Surrogate-model predictions

CdSnAs2(101) on top of AgGaTe2(101)
functional: surrogate r2SCAN+rVV10
work of separation: 0.73 J/m²